Predictions of a model fitted to DFT for real and hypothetical materials.

ML-RPBE run on NbNi9In2 in P4/mmm, (102) surface finished: Ead of S using RPBE = -2.29 eV
ML-DFT (r2SCAN) run on K2PtBr6 in Fm-3m, cubic, neutral Br vacancy, Br-rich conditions finished: E_f = 1.41 eV
ML-r2SCAN with HSE06 band edges run on BeSiAs2 in I-42d, interstitial Au, in the growth that favours it most (remark: further charges may be stable) finished: defect formation enthalpy with the Fermi energy at midgap = 2.59 eV
ML-DFT (r2SCAN) run on AlZnCd3BiSe7 in P1, triclinic, (1-10)-oriented surface finished: ionization potential = 5.80 eV